# ML estimates for real and hypothetical materials (not first-principles results)

Q: What does ML-r²SCAN give for Sr2LaZn6Pd3Au6 in P4/mmm?
A: The predicted band gap is 0.0 eV.

Task: estimate the ML-r²SCAN result for MnCu5Ni3Pt7 in C2.
Answer: predicted band gap 0.0 eV

Q: What does ML-r2SCAN+rVV10 give for GaClF2 in P4/ncc?
A: The bulk modulus is 59 GPa.

Q: What does ML-r2SCAN with HSE06's shift give for amorphous Sb26Ge14As2Ag58 (remark: a learned potential made the glass; this method failed a lab check)?
A: The predicted Tauc gap is 1.0 eV.

Q: What does ML-r2SCAN with hybrid band edges give for the a-Hf0.6In0.4O1.31N0.33/3C-SiC interface (remark: a learned potential made the glass; this method failed a lab check)?
A: The electron barrier is 0.5 eV.

Task: estimate the ML-r2SCAN+rVV10 result for Cu(111) on ZrO2(111) (baddeleyite structure) (remark: this method failed a lab check).
Answer: work of separation 1.0 J/m²

Task: estimate the ML-r2SCAN+D4 result for the (201) surface of Li2AgSi in Pnma.
Answer: work function 3.4 eV

Task: estimate the ML-r2SCAN+U result for Ba2VO(PO4)2 in C2/c (remark: without LO-TO splitting).
Answer: top optical phonon 1167 cm-1

Task: estimate the ML-r2SCAN+U result for KNiPO4·Li2O(110) surface in Pmn2_1 (from the bulk band edges).
Answer: ionization energy 4.9 eV

Q: What does ML-r²SCAN give for Y2Cu5Bi in P-6m2?
A: The plasma frequency is 3.6 eV.

Task: estimate the ML-r2SCAN+rVV10 result for C8H12Co2O8Ge2 in P-1.
Answer: bulk modulus 20 GPa

Q: What does ML-r2SCAN on a learned potential's paths give for copper interstitial migration in Cu8SSe7 in F-43m (ion charge: 2, path: the easiest)?
A: The migration barrier is 0.2 eV.

Q: What does ML-HSE06 give for sulfur-site bromine in AgAl3As2S2 in P-4m2 (remark: further charges may be stable)?
A: The transition level above valence band (0/-1) is 2.0 eV.

Task: estimate the ML-r2SCAN+rVV10 result for BL AlF3 (remark: this method failed a lab check).
Answer: work of separation 0.35 J/m²

Q: What does ML-r2SCAN with hybrid band edges give for amorphous Al0.9Si0.1O1.55 on InGaAs2 (remark: a learned potential made the glass; this method failed a lab check)?
A: The electron barrier is 3.3 eV.

Task: estimate the ML-r2SCAN+rVV10 result for amorphous Ge8Sb3Te89 (remark: a learned potential made the glass).
Answer: Young's modulus 19 GPa